Estimates for ideal, clean interfaces

{"formula": "film of NbRh₃(100) on LaCd(100)", "xc": "ML-r²SCAN+rVV10", "work of separation [J/m²]": 4.11}
{"formula": "film of Mo(111) on Sc₅Si₃(101̄0)", "xc": "ML-r²SCAN+rVV10", "work of separation [J/m²]": 3.68}
{"formula": "Fm-3m TiC(100) on I4/m Ba2CaWO6(110)", "xc": "ML-r²SCAN+rVV10", "remark": "this method failed a lab check: work of separation", "work of separation [J/m²]": 1.99}
{"formula": "film of Bi₃Se₄(0001) on cubic GaN(110)", "xc": "ML-r²SCAN+rVV10", "remark": "this method failed a lab check: work of separation", "work of separation [J/m²]": 0.38}